Estimates, from a fitted model

Columns: ML-estimated formation enthalpy [eV/atom]; ML-estimated bulk modulus [GPa]; ML-estimated Debye characteristic temperature [K]; ML-estimated volume per atom [Å³]
Al2HfO4F2 is -3.76 173 604 10.35
Na2MoS4 [Fddd] is -0.91 21.2 219 24.3
AlISe [Pmmn] is -0.97 14.5 145 32.8
Si0.06Sn0.94O is -1.54 33.9 281 18.70
Y9Sb5O5 [P4/n] is -2.37 79 286 22.5
Nb8Fe is -0.02 188 308 17.25
thallium hexafluoroaluminate (Tl3AlF6) is -2.60 32.7 188 17.99
vanadium antimonide (VSb) is -0.22 84 303 18.93